Properties predicted by machine learning for known or invented materials (not calculations)

crystal & space group & case & functional & remark & result \\
\hline
largely disordered TiZn in contact with amorphous ZrO$_{2}$ & - & - & ML-r2SCAN & a learned potential made the glass; this method failed a lab check & effective work function 3.7 eV \\
Hf$_{5}$PN$_{4}$ & Immm, orthorhombic & - & ML-r2SCAN & - & phonon-limited resistivity at 300 K 26 μΩ cm \\
Y2AuSi2 & P4/mbm & (100) surface & ML-RPBE & - & adsorption energy of C by RPBE 2.3 eV \\
Be$_{2}$Zn$_{4}$Hg$_{3}$S$_{9}$ & R$\bar{3}$m, rhombohedral & - & ML-HSE06 & - & predicted band gap 2.1 eV \\
Sr$_{5}$RhGe & P4/mmm, tetragonal & Sr and Rh on each other's sites, charge: 0 & ML-r2SCAN & - & energy to exchange two nearby atoms 2.6 eV \\
Cu & P6$_{3}$/mmc, hexagonal & dilute Sn solute & ML-r2SCAN & - & heat of solution from its element 0.4 eV \\
amorphous Si$_{0.6}$P$_{0.4}$O$_{2.2}$/InP heterojunction & - & - & ML-r2SCAN with hybrid band edges & a learned potential made the glass; this method failed a lab check & electron barrier 4.6 eV \\
Zr & P6$_{3}$/mmc, hexagonal & dilute Al solute & ML-r2SCAN & - & heat of solution from its element -0.8 eV \\